Surrogate-model predictions

diamond cubic silicon (space group Fd-3m), (Pd_Si–N_i) defect complex / estimated DFT-HSE06 / binding energy (energy released on pairing) for Pd_Si^{0} + N_i^{+1} -> (Pd_Si-N_i)^{+1} 1.28 eV
zincblende gallium arsenide (space group F-43m), (In_Ga–Si_As) defect complex / ML-estimated DFT-HSE06 / binding energy (energy released on pairing) for Fermi level at the valence band maximum -0.04 eV
wurtzite GaN (space group P63mc), S on N's site next to Y on Ga's site / surrogate DFT-HSE06 / binding energy (energy released on pairing) for Fermi level in the middle of the gap -0.15 eV
zincblende zinc selenide (space group F-43m), diffusion of interstitial Mn, singly positive / ML-DFT-r2SCAN / migration barrier 0.5 eV
alpha-alumina (space group R-3c), (Be_Al–K_i) defect complex / ML-predicted DFT-HSE06 (remark: shallow levels aren't counted) / double donor level (+2/+1) below E_c 7.57 eV
rutile SnO2 (space group P42/mnm), Zr on Sn's site next to interstitial Co / estimated DFT-HSE06 / binding energy (energy released on pairing) for Fermi level in the middle of the gap 0.22 eV
4H-silicon carbide, (P_C–Ni_i) defect complex / ML-predicted DFT-HSE06 / binding energy (energy released on pairing) for neutral defects 0.84 eV
HZO (space group Pc), (K_Hf–La_Hf) defect complex, compositionally ordered alloy / ML-estimated DFT-HSE06 / binding energy (energy released on pairing) for K_Hf^{+1} + La_Hf^{0} -> (K_Hf-La_Hf)^{+1} 0.21 eV
wurtzite ZnO (space group P63mc), interstitial Be next to interstitial N / ML-DFT-HSE06 / binding energy (energy released on pairing) for Be_i^{+2} + N_i^{0} -> (Be_i-N_i)^{+2} 0.72 eV
zincblende indium phosphide (space group F-43m), diffusion of the Sr_In-V_In complex, net charge -4 / ML-predicted DFT-r2SCAN / migration barrier 2 eV
ZnS (space group F-43m), Ti migration by the interstitial mechanism, zinc-blende, charge +1 / ML-predicted DFT-r2SCAN / migration barrier 1.39 eV
rutile titanium dioxide (space group P42/mnm), diffusion of interstitial W, net charge +4 / ML-predicted DFT-r2SCAN / migration barrier 1.73 eV